WSSe monolayer (Se side down) on a RhTe2 electrode
functional: ML-r2SCAN+rVV10 with HSE06 band edges
remark: this method failed a lab check
electron injection barrier: 1.48 eV

Ir3Mg on amorphous Al2O3 with 7 O/nm² between them
functional: ML-r²SCAN
remark: a learned potential made the glass; this method failed a lab check
effective work function: 4.83 eV